crystal; space group; system; theory; remark; result
Bi3AlO6; Cmc21; -; ML-r2SCAN+U; -; modulus of elasticity in shear 33.7 GPa
AlBi2Mg3O12Sc3; P-1; Sc-on-O antisite; ML-HSE06; further charges may be stable; (0/1-) level relative to the valence band maximum 2.87 eV
Nb3Ti4; P21/m; -; ML-r²SCAN; -; Drude plasma energy ħΩ_p 3.04 eV
BNaPd3; Pm-3m; -; ML-r²SCAN; -; E_form -0.29 eV per atom
C12CdNa12O6; C2221; -; ML-HSE06; -; estimated bandgap energy 2.81 eV
La9Y39Ni3Rh2; P21/c; -; ML-r²SCAN; -; estimated bandgap energy 0.00 eV
Pm-3m BaMoO3(111) on Fm-3m ThP(100); -; -; ML-r2SCAN+rVV10; this method failed a lab check; separation work 2.15 J/m^2
amorphous Al0.9Be0.1O1.45 on 4H-SiC; -; -; ML-r2SCAN with hybrid band edges; "a learned potential made the glass; this method failed a lab check"; conduction-edge offset (Al0.9Be0.1O1.45 relative to 4H-SiC) 1.02 eV
RbAlP2O7; P-1; -; ML-r²SCAN; -; hole effective mass mh* 6.9 m_e
Al2BeF2MgO4; Pnma; neutral Mg monovacancy, magnesium-rich environment; ML-r²SCAN; -; formation enthalpy 9.87 eV
Au3Co3Hf2Ti16; C2; -; ML-r²SCAN; -; modulus of elasticity in shear 63 GPa
amorphous Sb28S13Se45Ga14; -; -; ML-r2SCAN+rVV10; a learned potential made the glass; mass per unit volume 4.89 g/cm3
Ag3Sn on Ge(001); -; -; ML-r²SCAN; -; specific interface energy γi 0.69 J/m^2
O4TaTb; C2/c; substitutional Zr impurity at the Tb site, in the growth regime where the defect forms most readily; ML-r2SCAN with HSE06 band edges; further charges may be stable; formation energy (EF = Eg/2) -1.05 eV
Mg4O5Zn; C2/m; substitutional Al impurity at the Mg site; ML-r2SCAN with HSE06 band edges; further charges may be stable; (1+/0) level relative to the valence band maximum 5.43 eV
Ca3N3Pd4Si4; I4/mmm; -; ML-r²SCAN; -; E_form -1.02 eV per atom
AlCa2Ge2; C2/m; -; ML-r²SCAN; -; Drude plasma energy ħΩ_p 2.24 eV
amorphous HfSiO4 with a crystalline NbTiC2 overlayer, interfacial oxygen 2 nm⁻²; -; -; ML-r²SCAN; "a learned potential made the glass; this method failed a lab check"; WF_eff 5.71 eV
As3Mg2PSi2; C2; substitutional S impurity at the P site; ML-r2SCAN with HSE06 band edges; further charges may be stable; (1+/0) level relative to the valence band maximum 1.56 eV
amorphous Sc1O1.29N0.14 on 4H-SiC; -; -; ML-r2SCAN with hybrid band edges; "a learned potential made the glass; this method failed a lab check"; conduction-edge offset (Sc1O1.29N0.14 relative to 4H-SiC) 0.36 eV
Cs2MgPuBr6; Fm-3m; -; ML-r2SCAN+rVV10; -; electron band mass 1.10 m_e
a-GaGeAsTeSe (atomic ratio Ga:Ge:As:Te:Se = 11:14:8:44:23); -; -; ML-HSE06; a learned potential made the glass; estimated bandgap without tail states 1.52 eV
RbS2Sc; P63/mmc; Rb monovacancy; ML-HSE06; further charges may be stable; (0/1-) level relative to the valence band maximum 0.19 eV
(0 0 1) K2Se surface; Pnma; -; ML-r²SCAN; -; surface energy 0.28 J/m^2
Al2Se3 in bilayer form; -; -; ML-r2SCAN+rVV10; this method failed a lab check; interfacial work of separation 0.248 J/m^2
BaO6Te2; Pnnm; migration of the Te vacancy, ion charge: 2, path: the easiest; ML-HSE06 on a learned potential's paths; -; diffusion barrier 1.63 eV
GaSc; P6/mmm; paired Ga-on-Sc and Sc-on-Ga antisites, charge: 0; ML-r²SCAN; -; close anti-site pair energy 2.73 eV
a-Si–Y–B–O (17.9 at.% Si, 14.2 at.% Y, 4.4 at.% B and 63.6 at.% O); -; -; ML-r2SCAN+rVV10; a learned potential made the glass; modulus of elasticity in tension 83 GPa
film of Pca21 ZrO2(100) on I4/mmm Gd2BiO2(101); -; -; ML-r2SCAN+rVV10; this method failed a lab check; separation work 1.50 J/m^2
(0001) O6PbS6Ta4Zn surface; P-3; from the bulk band edges; ML-HSE06; -; VBM depth below vacuum 6.19 eV
a-Zr–La–O (19.8 at.% Zr, 16.2 at.% La and 64 at.% O); -; -; ML-r2SCAN with HSE06's shift; "a learned potential made the glass; this method failed a lab check"; estimated optical gap E_opt from Tauc extrapolation 5.21 eV
C10H12CuN4O6S2; P-1; -; ML-HSE06; -; estimated bandgap energy 3.30 eV